ML-r²SCAN+rVV10 gives Tl2Pb2Se3 [C2/c] a hole mass of 0.36 m_e.
ML-DFT (r2SCAN) predicts that GeNb2O6 [R3] has a hole mass of 4.5 m_e.
ML-r²SCAN+rVV10 predicts that triclinic C<sub>14</sub>H<sub>18</sub>N<sub>4</sub>O<sub>12</sub>Be [#2] has a hole mass of 9.2 m_e.
ML-r²SCAN+rVV10 gives Na3YI6 [R-3] a hole mass of 2.20 m_e.
ML-DFT (r2SCAN) predicts that NaCaBiF₆ [P3] has a hole mass of 3.03 m_e.
ML-DFT (r2SCAN) gives trigonal SnTaNbO<sub>6</sub> [#163] a hole mass of 0.53 m_e.
ML-DFT (r2SCAN) predicts that tetragonal Cu<sub>4</sub>WO<sub>5</sub> [#129] has a hole mass of 2.50 m_e.
ML-r²SCAN+U predicts that tetragonal HfTaVO<sub>6</sub> [#102] has a hole mass of 16.6 m_e.